crystal; symmetry; case; functional; remark; result
Zn3SeO6; R-3, no. 148; (01-12) surface plane; ML-r²SCAN+rVV10; -; surface energy 1.20 J/m2
Co(0001) on KBr(001) (rock salt structure); -; -; ML-r²SCAN+rVV10 with HSE06 band edges; -; Schottky barrier to the conduction band 2.26 eV
amorphous Ge11Si55Se34; -; -; ML-r²SCAN with HSE06's shift; "a learned potential made the glass; this method failed a lab check"; predicted optical band gap (Tauc) 1.41 eV
Pd3Si; C2/m; -; ML-r²SCAN, quasi-harmonic to first order; -; mean linear thermal expansion coefficient at 300 K from r2SCAN 12.1 ×10⁻⁶ K⁻¹
a-AsSbTeSe (atomic ratio As:Sb:Te:Se = 5:17:42:36); -; -; ML-r²SCAN with HSE06's shift; "a learned potential made the glass; this method failed a lab check"; predicted optical band gap (Tauc) 0.76 eV
Mg4Ta2O9; P-3c1, no. 165; (10-10) surface plane, from the bulk band edges; ML-hybrid DFT (HSE06); -; E_vac − E_VBM 7.04 eV
Zr4Mn2Ga3Mo2; C2/m, no. 12; -; ML-r²SCAN, quasi-harmonic to first order; -; mean linear thermal expansion coefficient at 300 K from r2SCAN 8.7 ×10⁻⁶ K⁻¹
Na3VCl6; P2_1/c, no. 14; (10-1) surface plane, from the bulk band edges; ML-hybrid DFT (HSE06); -; E_vac − E_VBM 7.64 eV
ZnInPd8; I4/m, no. 87; -; ML-DFT (PBEsol); -; intrinsic resistivity at 300 K 16.1 micro-ohm cm
monolayer SnSe/Sb(01-12) interface; -; -; ML-r²SCAN+rVV10 with HSE06 band edges; this method failed a lab check; Schottky barrier to the conduction band 0.85 eV
Ba2MgZn4S7; R3m, no. 160; -; ML-r²SCAN+rVV10; -; effective hole mass 1.18 m₀
Ba2Ag3Sc5; P-4m2, no. 115; -; ML-DFT (r2SCAN); -; formation energy from the elements -0.04 eV/atom
Fr2Se3; Cmc2_1, no. 36; -; ML-r²SCAN+rVV10; -; conduction-band effective mass 0.49 m₀
TiAl3 on Si(111); -; -; ML-r²SCAN with HSE06 band edges; this method failed a lab check; Schottky barrier to the conduction band 0.42 eV
LaSc2In2; P4/mbm, no. 127; -; ML-DFT (r2SCAN); -; G 33.1 GPa
largely disordered Lu3Nb on an Al2O3 substrate; -; -; ML-DFT (r2SCAN); "a learned potential made the glass; this method failed a lab check"; effective work function 3.31 eV
K(110)/Sr-terminated SrSnO3(010) (orthorhombic perovskite structure) interface; -; -; ML-r²SCAN+rVV10; this method failed a lab check; work of interfacial separation per unit area 0.49 J/m2
Hf2Co3Zn; P63/mmc; (11-28) surface; ML-RPBE; -; E_ad of O using RPBE -2.14 eV
a-SiS (atomic ratio Si:S = 24:76); -; -; ML-r²SCAN+D3; a learned potential made the glass; formation energy E_f -0.46 eV/atom
Mg2NiAu; P4/mmm; (111) surface; ML-DFT (r2SCAN); -; work function 4.02 eV
α-Ga2O3(0001) contacted by YRh; -; -; ML-r²SCAN with HSE06 band edges; this method failed a lab check; Schottky barrier to the conduction band 0.17 eV
F-43m SiGe(110) covered by Cmcm AgCuS(110); -; -; ML-r²SCAN+rVV10; this method failed a lab check; interface separation energy 1.40 J/m2
Mg4Zn3O7; C222_1, no. 20; -; ML-DD-RSH-CAM with spin-orbit coupling; -; predicted energy gap 5.81 eV
GdPt5Sb; R-3, no. 148; (14-50) surface plane; ML-DFT (r2SCAN); -; work function 4.59 eV
MnPtCl6; C2, no. 5; -; ML-r²SCAN+U+rVV10; -; G 11.0 GPa
a-Al–Si–Mg–Ti–O (20.5 at.% Al, 9.1 at.% Si, 7.9 at.% Mg, 2 at.% Ti and 60.6 at.% O); -; -; an ML model of a learned potential; -; mass per unit volume 2.74 g/cm³
ScTi2V; P4/mmm, no. 123; -; ML-DFT (r2SCAN); -; plasma energy 2.87 eV
BP(110) contacted by Ti5Si3; -; -; ML-r²SCAN with HSE06 band edges; this method failed a lab check; Schottky barrier to the conduction band 1.18 eV
LiRaLaTeO6; F-43m, no. 216; -; ML-DFT (r2SCAN); -; bulk elastic modulus 104 GPa
Cu7Zn9; Pm-3m; -; ML-DFT (r2SCAN); -; bulk elastic modulus 131 GPa
LaGaGe3O9; R-3; -; ML-DFT (r2SCAN); -; bulk elastic modulus 174 GPa
YSi on InGaAs2(001); -; -; ML-DFT (r2SCAN); -; interface energy -0.58 J/m2